Properties predicted by machine learning (not simulated directly):

Formula  Method  Remark  Energy of formation [eV per atom]
amorphous Se65Y35 oxynitride with 33% N  ML-DFT-r2SCAN  a learned potential made the glass  -1.8
amorphous Si49Y35Al16 oxynitride with 37% N  ML-DFT-r2SCAN  a learned potential made the glass  -2.5
amorphous Si27Te66Sb7  ML-r2SCAN+D3  a learned potential made the glass  0.0
amorphous Ga16Sb31Te53  ML-r2SCAN+D3  a learned potential made the glass  -0.1
amorphous Mg58Si39Ti3 oxynitride with 28% N  ML-DFT-r2SCAN  a learned potential made the glass  -2.4
amorphous Ge–Si–S (3 at.% Ge, 14 at.% Si and 83 at.% S)  ML-r2SCAN+D3  a learned potential made the glass  -0.3
amorphous Si–As–Sb–Te–Se (15 at.% Si, 17 at.% As, 33 at.% Sb, 25 at.% Te and 10 at.% Se)  ML-r2SCAN+D3  a learned potential made the glass  0.0
amorphous Ga–Ge–S (11 at.% Ga, 14 at.% Ge and 75 at.% S)  ML-r2SCAN+D3  a learned potential made the glass  -0.2
amorphous Ge–Si–Sb–Se–S (10 at.% Ge, 11 at.% Si, 15 at.% Sb, 36 at.% Se and 28 at.% S)  ML-r2SCAN+D3  a learned potential made the glass  -0.3
amorphous Sb–S (5 at.% Sb and 95 at.% S)  ML-r2SCAN+D3  a learned potential made the glass  0.0
amorphous Al67Ga33 oxide  ML-DFT-r2SCAN  a learned potential made the glass  -2.8
amorphous Ga–Ge–Si–S (11 at.% Ga, 28 at.% Ge, 25 at.% Si and 36 at.% S)  ML-r2SCAN+D3  a learned potential made the glass  -0.3